# ML estimates for materials that may not exist (not first-principles results)

[ML-DFT-HSE06] GeSi2 (space group P-3m1), (0001) surface, from the bulk band edges: ionization energy = 4.93 eV
[ML-DFT-HSE06] AlCuB32N34 (space group P2), (111) surface, from the bulk band edges: ionization energy = 6.38 eV
[ML-DFT-HSE06] tetragonal AlInLi2S4 (211) (space group I-4), from the bulk band edges: ionization energy = 7.28 eV
[ML-DFT-HSE06] monoclinic Si13As9 (001) (space group P2/m), from the bulk band edges: ionization energy = 5.38 eV
[ML-DFT-HSE06] hexagonal AlSbO4 (aluminum antimonate) (space group P6_222), (11-21) surface plane, from the bulk band edges: ionization energy = 8.92 eV
[ML-DFT-HSE06] orthorhombic Sr3(BO3)2 (strontium orthoborate) (space group Pnnm), (001) surface plane, from the bulk band edges: ionization energy = 5.34 eV
[ML-DFT-HSE06] rhombohedral CsKB2F8 (10-14) (space group R-3m), from the bulk band edges: ionization energy = 10.56 eV
[ML-r2SCAN+rVV10] monoclinic Zn3Cu2S4 (20-1) (space group C2), from the bulk band edges: ionization energy = 5.26 eV
[ML-DFT-HSE06] monoclinic MgZrF6 (magnesium hexafluorozirconate) (space group P2_1/c), (10-1) surface plane, from the bulk band edges: ionization energy = 11.91 eV
[ML-r2SCAN+rVV10] triclinic C3H8Cl5N2LiO2Ru (101) (space group P-1), from the bulk band edges: ionization energy = 6.08 eV
[ML-r2SCAN+U] trigonal TaTiAlO6 (0001) (space group P-31c), from the bulk band edges: ionization energy = 8.45 eV
[ML-DFT-HSE06] cubic MnAgF3 (100) (space group Pm-3m), from the bulk band edges: ionization energy = 6.38 eV
[ML-DFT-HSE06] orthorhombic LiRb3P2O7 (110) (space group C222_1), from the bulk band edges: ionization energy = 6.13 eV
[ML-r2SCAN+rVV10] AgNb2AsS10 (space group C2/c), (100) surface, from the bulk band edges: ionization energy = 5.27 eV
[ML-r2SCAN+rVV10] monoclinic GaMnAgSe3 (010) (space group Cm), from the bulk band edges: ionization energy = 5.41 eV
[ML-DFT-HSE06] Li2WS4 (space group I-42m), (001) surface, from the bulk band edges: ionization energy = 6.89 eV
[ML-DFT-r2SCAN] triclinic AlVO4 (aluminum orthovanadate) (space group P-1), (001) surface plane, from the bulk band edges: ionization energy = 7.94 eV
[ML-DFT-r2SCAN] orthorhombic Ag2O (argentous oxide) (space group Cmcm), (021) surface plane, from the bulk band edges: ionization energy = 5.33 eV
[ML-DFT-HSE06] orthorhombic Ca7GeN6 (100) (space group Pbcn), from the bulk band edges: ionization energy = 2.75 eV
[ML-DFT-r2SCAN] rhombohedral GdGaO3 (gadolinium orthogallate) (space group R-3c), (01-12) surface plane, from the bulk band edges: ionization energy = 5.87 eV
[ML-DFT-r2SCAN] orthorhombic AlYN2 (010) (space group Pmc2_1), from the bulk band edges: ionization energy = 2.88 eV
[ML-DFT-r2SCAN] BeCoB12C2 (space group P1), (011) surface, from the bulk band edges: ionization energy = 5.32 eV
[ML-DFT-HSE06] triclinic Bi2S3 (bismuth trisulfide) (space group P-1), (001) surface plane, from the bulk band edges: ionization energy = 6.03 eV
[ML-DFT-HSE06] orthorhombic Ta2La2SrO9 (100) (space group Aea2), from the bulk band edges: ionization energy = 6.19 eV